Q: What does ML-DFT-r2SCAN give for a (111) slab of BaMnSn (space group P4/nmm)?
A: The workfunction is 3.02 eV.

Task: estimate the ML-r²SCAN with HSE06's shift result for La2O3-Nb2O5-SiO2 glass (molar ratio 71.8:10:18.2) (remark: a learned potential made the glass; this method failed a lab check).
Answer: estimated Tauc gap 4.76 eV

Q: What does ML-r²SCAN+rVV10 give for amorphous Zr45Nb44La11 oxide (remark: a learned potential made the glass)?
A: The gravimetric density is 5.20 g/cm³.

Q: What does ML-r²SCAN+rVV10 give for a (001) slab of Ba3Na2TiWO9 (space group P21)?
A: The surface energy σ is 0.88 J/m2.

Q: What does ML-DFT-HSE06 give for Mg2UIn3Se8 (space group C2/m)?
A: The estimated electronic band gap is 0.38 eV.

Task: estimate the ML-r²SCAN+rVV10 result for Pd6Cu2Zn (space group Fmmm).
Answer: estimated electronic band gap 0.00 eV

Task: estimate the ML-r²SCAN+rVV10 with HSE06 band edges result for Fe on Al's site in CdAlSbSe (space group P4/mbm) (in the growth that favours it most) (remark: further charges may be stable).
Answer: ΔH_f (E_F = E_VBM + E_g/2) 1.35 eV

Q: What does ML-DFT-r2SCAN give for Nb3Ag5Ir6Au3 (space group P4/m)?
A: The bulk modulus B is 191 GPa.

Q: What does ML-r²SCAN+rVV10 give for TiN(001) on ScPO4(100) (remark: this method failed a lab check)?
A: The ideal work of separation (W_sep) is 0.69 J/m2.

Task: estimate the ML-DFT-r2SCAN result for a neutral vacant Al site (Va_Al) in Mg3Al4NiO10 (space group P-42m) (aluminum chemical potential at its upper limit).
Answer: formation enthalpy 10.55 eV

Q: What does ML-r²SCAN with HSE06 band edges give for Pt3Ga on GaN(000-1) (remark: this method failed a lab check)?
A: The Schottky barrier to the conduction band is 1.48 eV.

Q: What does ML-r²SCAN with HSE06 band edges give for vanadium-site Ni (Ni_V) in LaV3O9 (space group Cmcm) (remark: further charges may be stable)?
A: The E(0/-) - E_VBM is 2.49 eV.

Q: What does ML-HSE06 with spin–orbit coupling give for an In0.375Al0.625As0.375Sb0.625/InP0.625As0.375 heterostructure (substrate: InAs(001)) (remark: this method failed a lab check)?
A: The valence band offset (In0.375Al0.625As0.375Sb0.625 relative to InAs0.375P0.625) is 0.36 eV.

Task: estimate the ML-DFT-PBEsol result for the (112) surface of Ti3As (space group Cmcm).
Answer: workfunction 3.95 eV

Q: What does ML-r²SCAN+rVV10 give for Nb(110) on CoSi(110) (remark: this method failed a lab check)?
A: The ideal work of separation (W_sep) is 4.10 J/m2.

Task: estimate the ML-r²SCAN with HSE06's shift result for Te79Sb17Hf4 glass (remark: a learned potential made the glass; this method failed a lab check).
Answer: estimated Tauc gap 0.56 eV